Estimated by a model fitted to DFT

| Compound | Functional | Remark | Work of separation [J/m²] |
|---|---|---|---|
| P4/nmm HfSiS(001) on Pnma Sb2S3(100) | estimated r2SCAN+rVV10 | this method failed a lab check: work of separation | 0.31 |
| NaTmS2(0001) [R-3m]/LaOF(101) [P4/nmm] | estimated r2SCAN+rVV10 | - | 0.67 |
| CuS2(110) [Pa-3]/CaZrO3(100) [Pnma] | estimated r2SCAN+rVV10 | this method failed a lab check: work of separation | 1.15 |
| KN3(112) [I4/mcm]/Cs2S(001) [Pnma] | estimated r2SCAN+rVV10 | - | 0.38 |
| Ni3P(110) [I-4]/CaMg2Sb2(0001) [P-3m1] | estimated r2SCAN+rVV10 | this method failed a lab check: work of separation | 1.55 |
| YSe(100) [Fm-3m]/Mo3Ge(100) [Pm-3n] | estimated r2SCAN+rVV10 | - | 2.05 |
| P-3m1 SrMg2N2(0001) on C2/c BeP2(11-1) | estimated r2SCAN+rVV10 | - | 1.34 |
| Nd2O2S(0001) [P-3m1]/SrZn2P2(0001) [P-3m1] | estimated r2SCAN+rVV10 | - | 1.58 |
| P42/mnm MgF2(100) on P-4m2 InGaSb2(112) [zincblende (110)] | estimated r2SCAN+rVV10 | - | 0.36 |
| Ni(111) [Fm-3m]/Cu2HgSiTe4(001) [I-42m] | estimated r2SCAN+rVV10 | this method failed a lab check: work of separation | 1.74 |
| PdCoO2(01-15) [R-3m]/TiAl(101) [P4/mmm] | estimated r2SCAN+rVV10 | - | 4.14 |
| MoSi2(001) [I4/mmm]/Ta2Ni(211) [I4/mcm] | estimated r2SCAN+rVV10 | - | 4.45 |
| TiW(111) [Fd-3m] [bcc (111)]/YbHg(111) [Pm-3m] | estimated r2SCAN+rVV10 | - | 2.4 |
| Pt3Si(10-1) [C2/m]/BiNbO4(010) [Pnna] | estimated r2SCAN+rVV10 | this method failed a lab check: work of separation | 1.15 |
| baryte-type BaSO4(100)/Al3Sc(111) interface | estimated r2SCAN+rVV10 | this method failed a lab check: a work of adhesion's change between two substrates | 0.69 |
| P42/mnm TaO2(100) on P63/mmc Os(0001) | estimated r2SCAN+rVV10 | - | 2.25 |
| SrPd2(111) [Fd-3m]/CaZn2As2(0001) [P-3m1] | estimated r2SCAN+rVV10 | this method failed a lab check: work of separation | 1.48 |
| Zr3AlN(001) [Cmcm]/W(111) [Im-3m] | estimated r2SCAN+rVV10 | - | 3.93 |
| SrHBr(001) [P4/nmm]/In4Se3(010) [Pnnm] | estimated r2SCAN+rVV10 | - | 0.22 |
| SrF2(111) [Fm-3m]/ZrO2(101) [P4_2/nmc] | estimated r2SCAN+rVV10 | - | 0.98 |
| NbIr(100) [P4/mmm]/Ca2AsI(0001) [R-3m] | estimated r2SCAN+rVV10 | this method failed a lab check: work of separation | 0.74 |
| GeS(100) [Pnma]/CdSe(10-10) [P6_3mc] | estimated r2SCAN+rVV10 | - | 0.42 |
| ZrN(100) [Fm-3m]/Ca3SnO(100) [Pm-3m] | estimated r2SCAN+rVV10 | this method failed a lab check: work of separation | 0.86 |
| C2/c Pd5B2(100) on Pnnm Pd2B(101) | estimated r2SCAN+rVV10 | - | 3.84 |
| Ta3Al2C(110) [P4_132]/NiS(11-20) [R3m] | estimated r2SCAN+rVV10 | - | 3.69 |
| Cr2AlC(10-10) [P6_3/mmc]/ScAl3(110) [Pm-3m] | estimated r2SCAN+rVV10 | - | 2.36 |
| Tm(0001) [P6_3/mmc]/NbSb2(10-1) [C2/m] | estimated r2SCAN+rVV10 | - | 2.55 |
| Ru(0001) on Mo2B(101) (CuAl2 structure) | estimated r2SCAN+rVV10 | this method has passed no lab check, and failed one on pairs that react | 5.1 |
| rock salt-type KBr(110)/Pt(111) interface | estimated r2SCAN+rVV10 | this method failed a lab check: a work of adhesion's change between two substrates | 0.63 |
| I-4 ZnGa2S4(100) on P-421m AgYTe2(001) | estimated r2SCAN+rVV10 | - | 0.3 |
| PdTe2(0001) [P-3m1]/Pt(100) [Fm-3m] | estimated r2SCAN+rVV10 | - | 2.58 |
| CdSiAs2(110) [I-42d]/LaSeF(10-12) [P6_3/mmc] | estimated r2SCAN+rVV10 | - | 0.86 |